Please note that all values here are machine-learned estimates of the indicated method's results, not actual calculations or measurements. Some random noise has been added.

For a system consisting of the Au(111)/TiN(110) (rock salt structure) stack with 7.3e14 atoms/cm² of C between the layers (remark: not checked against measurements), the ML-predicted r2SCAN relaxed adhesion energy (work per area to split the interface, minimized over which surface keeps the impurity) is about 1.1 J/m2.
The value we adopt for the ML-predicted r2SCAN segregation energy (final minus initial energy as the dopant leaves the semiconductor interior for the best interface site) of a single Mo interstitial placed at the TiRu-on-Si(001) interface (remark: an idealized interface) is about -2.33 eV.
Next is a film of Pb(111) on NbB(010) (CrB structure) with 8.8 atoms/nm² of S at the interface (remark: this method has passed no lab check, and failed one on pairs that react), where ML-predicted r2SCAN+rVV10 puts the work of separation (relaxed separated slabs minus the joined interface, per unit area, with the impurity on its preferred side) at 0.8 J/m2.
With the ML-predicted r2SCAN+rVV10 functional, the relaxed adhesion energy (work per area to split the interface, minimized over which surface keeps the impurity) for the Os(0001)/C54-type TiSi2(010) interface with an amount of N equivalent to 2/3 ML (remark: this method has passed no lab check, and failed one on pairs that react) works out to 2.2 J/m².
